A fitted model's guesses for real and hypothetical materials (not calculations).

Calculations on a Cl-on-Se substitution in Cd8Se7Te (F-43m, cubic) (at the chemical potential limit most favorable to the defect) with ML-r2SCAN with HSE06 band edges (remark: further charges may be stable) yield a formation energy with the Fermi level at midgap of -0.15 eV. With ML-r2SCAN+rVV10 with HSE06 band edges, we obtain for Pm-3m RuAl(100) on top of P63mc CdS(11-20) (remark: this method failed a lab check) an electron injection barrier of 0.19 eV. With ML-r²SCAN, we obtain for TlGaTe2 (I4/mcm) an ε∞ (r2SCAN) of 11.4. With ML-HSE, we obtain for the O vacancy in Eu6SrZr(CaO3)6 (R-3, rhombohedral) (remark: further charges may be stable) an acceptor level (0/1-) above Ev of 3.50 eV. Calculations on RaV(PO4)2 (Pbam) with ML-HSE yield a predicted VBM–CBM gap of 3.41 eV. With ML-r²SCAN, we obtain for Ca4Ir3O10 (P21/c, monoclinic) an intraband plasma frequency of 1.10 eV. With ML-r2SCAN with HSE06 band edges, we obtain for a vanadium-on-Hf substitution in tetragonal hafnium(IV) oxide (remark: further charges may be stable) a donor level (1+/0) above Ev of 2.54 eV. With ML-r2SCAN+rVV10, we obtain for Na10H7N3O5Zn (Cc, monoclinic) an incompressibility of 33.8 GPa. Calculations on Sr2ZrO2S2 (I4/mmm, tetragonal) with ML-r²SCAN yield an incompressibility of 92 GPa. Calculations on the (100) surface of AgDyNiWO6 (P21, monoclinic) (from the bulk band edges) with ML-r2SCAN+U (remark: 4f levels left out) yield a valence band maximum below the vacuum level of 6.04 eV. Calculations on a-Hf66Te34 with ML-r2SCAN+rVV10 (remark: a learned potential made the glass) yield a tensile modulus of 74 GPa. With ML-r²SCAN, we obtain for Li2La3Co10Ge7 (P4mm, tetragonal) an incompressibility of 74 GPa. With an ML model of a learned potential, we obtain for a-Sb18Te17Se65 a mass density of 5.02 g/cm3. With ML-r²SCAN, we obtain for K2SrPt2O6 (C2/m, monoclinic) a hole mass of 3.18 m_0. With ML-r²SCAN, we obtain for amorphous Co83B5Si12 (remark: a learned potential made the glass) a mass density of 8.22 g/cm3. With ML-r2SCAN with HSE06 band edges, we obtain for the O vacancy in calcium orthosilicate (I4/mmm, tetragonal) (at the chemical potential limit most favorable to the defect) (remark: further charges may be stable) a formation energy with the Fermi level at midgap of 0.58 eV.